Surrogate-model predictions

Within ML-estimated r2SCAN+rVV10, Pnma IrSi(011) on P6/mmm LaCu2(0001) is found to have a separation work of 2.9 J/m².
Fd-3m YRh2(111) on Pbcn Mo2C(010) was studied in ML-estimated r2SCAN+rVV10, where its separation work equals 3.89 J/m².
Within ML-estimated r2SCAN+rVV10, PtCoO2 (01-12) (R-3m)/Pt3Ge (211) (I4/mcm) is found to have a separation work of 2.09 J/m².
Within ML-estimated r2SCAN+rVV10, Na4OI2 (001) (I4/mmm)/BaHfN2 (001) (P4/nmm) is found to have a separation work of 0.26 J/m².
CuAl (10-1) (C2/m)/Ca3BN3 (110) (P4/mmm) was studied in ML-estimated r2SCAN+rVV10 (remark: this method failed a lab check: work of separation), where its separation work equals 1.59 J/m².
MoS2 (0001) (P63/mmc)/Ca4Sb2O (001) (I4/mmm) was studied in ML-estimated r2SCAN+rVV10, where its separation work equals 0.43 J/m².
Ce(111) on Li2CO3(001) (zabuyelite structure) was studied in ML-estimated r2SCAN+rVV10 (remark: this method failed a lab check: a work of adhesion's change between two substrates), where its ideal work of separation (W_sep) equals 0.54 J/m².
P42/mnm SnO2(100) on Fddd Ag2SO4(011) was studied in ML-estimated r2SCAN+rVV10, where its separation work equals 0.83 J/m².
Within ML-estimated r2SCAN+rVV10, Fe (110) (Im-3m)/InS (010) (Pnnm) (remark: this method failed a lab check: work of separation) is found to have a separation work of 2.88 J/m².
Within ML-estimated r2SCAN+rVV10, P-6m2 WC(11-20) on Fm-3m Ba2MgWO6(111) (remark: this method failed a lab check: work of separation) is found to have a separation work of 2.29 J/m².
CdTe (110) (F-43m)/Cu2CdSnTe4 (001) (I-42m) was studied in ML-estimated r2SCAN+rVV10, where its separation work equals 0.32 J/m².
Fm-3m CaS(100) on R-3m NaInSe2(10-14) was studied in ML-estimated r2SCAN+rVV10, where its separation work equals 0.93 J/m².
Within ML-estimated r2SCAN+rVV10, LiZnN (100) (F-43m)/Ag2BaSnS4 (001) (I222) is found to have a separation work of 1.02 J/m².
Na2Te (110) (Fm-3m)/RbAu (110) (Pm-3m) was studied in ML-estimated r2SCAN+rVV10, where its separation work equals 0.4 J/m².
Within ML-estimated r2SCAN+rVV10, P6/mmm ScB2(11-20) on Pnma BaI2(001) (remark: this method failed a lab check: work of separation) is found to have a separation work of 0.67 J/m².
MgO (100) (Fm-3m)/Sr3P4 (010) (Fdd2) was studied in ML-estimated r2SCAN+rVV10, where its separation work equals 0.45 J/m².